Rough figures, taken from calculations and perturbed at random.

The association energy (> 0 is attractive) for (Cu$_{\mathrm{Zn}}$–Ga$_{\mathrm{Zn}}$)$^{+1}$ from Cu$_{\mathrm{Zn}}^{0}$ + Ga$_{\mathrm{Zn}}^{+1}$ for Cu on Zn's site next to Ga on Zn's site in wurtzite ZnO (P63mc), according to approximate PBE0, is about 0.1 eV.
This section concerns a nearest-neighbor N$_{\mathrm{O}}$–N$_{\mathrm{O}}$ pair in α-Al$_{2}$O$_{3}$ (remark: N_O–N_O(+4) may not be converged; the host may rearrange around N_O–N_O(+4)), whose association energy (> 0 is attractive) for (N$_{\mathrm{O}}$–N$_{\mathrm{O}}$)$^{+4}$ from N$_{\mathrm{O}}^{+2}$ + N$_{\mathrm{O}}^{+2}$ in approximate HSE06 is 2.2 eV.
Density functional theory with approximate PBE0 puts the E(+1/0) - E$_{VBM}$ for a nearest-neighbor Zr$_{\mathrm{Al}}$–F$_{\mathrm{O}}$ pair in corundum (Al$_{2}$O$_{3}$) at 6.62 eV.
Next is manganese substituted for gallium or indium at the interface between In$_{0.25}$Ga$_{0.75}$As and the GaAs(001) substrate (areal density 1.56 × 10¹⁴ cm⁻²), where approximate HSE06 puts the energy at the Ga site in the second atomic layer of In$_{0.25}$Ga$_{0.75}$As relative to the main interface site at -0.03 eV.
The approximate HSE06 functional places the E$_{m}$ along [0 0 1] for Cu$_{\mathrm{i}}$ diffusion in rutile TiO$_{2}$ (1+ charge state) at about 0.1 eV.
Approximate HSE06 | a nearest-neighbor V$_{\mathrm{N}}$–S$_{\mathrm{N}}$ pair in wurtzite GaN | E$_{CBM}$ - E(+2/+1) | about 0.85 eV
Applied to a nearest-neighbor K$_{\mathrm{i}}$–Al$_{\mathrm{Si}}$ pair in α-quartz SiO$_{2}$, approximate PBE0 gives the association energy (> 0 is attractive) for (Al$_{\mathrm{Si}}$–K$_{\mathrm{i}}$)$^{0}$ from Al$_{\mathrm{Si}}^{-1}$ + K$_{\mathrm{i}}^{+1}$ as about 1.71 eV.
